In₂BIr (space group P2₁), B–Ir antisite pair, charge: 0 / ML-DFT (r2SCAN) / energy to exchange two nearby atoms 2.23 eV
LaHCl₂ (space group P6₃/mmc) / ML-DFT (r2SCAN) / electronic permittivity by r2SCAN 3.58
rhombohedral ZnPdF₆ (011̄2)/tetragonal Ba₂ZnN₂ (001) stack / ML-r2SCAN+rVV10 with HSE06 band edges / valence offset (film less substrate) -2.70 eV
CuZn₂GaSe₄ (copper zinc gallium selenide) (space group I4̄2m), N_Se center / ML-r2SCAN with HSE06 band edges (remark: further charges may be stable) / transition level above valence band (0/-1) 0.22 eV
Tl in Ir at 400 K / ML-DFT (r2SCAN) / free energy of segregation to grain boundaries -1.18 eV
BaVNi₂H₆ (barium vanadium nickel hydride) (space group P31m) / ML-DFT (r2SCAN) / shear modulus 35.7 GPa
La6Rh3Pd (space group R3), (3-1-24) surface / ML-BEEF-vdW, on RPBE's structures / adsorption energy of CO by BEEF-vdW -1.75 eV
TiVMo₄Se₁₂ (titanium vanadium molybdenum selenide) (space group R3m) / ML-r2SCAN+rVV10 (remark: without LO-TO splitting) / top optical phonon 365 cm-1
SrZnB₂O₅ (space group C2) / ML-PBE0 / predicted band gap 6.34 eV
TiPtO₄ (titanium platinum oxide) (space group P2/c), (010) face / ML-DFT (r2SCAN) / surface energy 1.40 J/m2
CoSi₂ (111)/monolayer PbI₂ / ML-r2SCAN+rVV10 / unrelaxed work of separation 0.25 J/m²
amorphous Ge13As7Si6Se74 / ML-r2SCAN+rVV10 (remark: a learned potential made the glass) / formation energy -0.14 eV/atom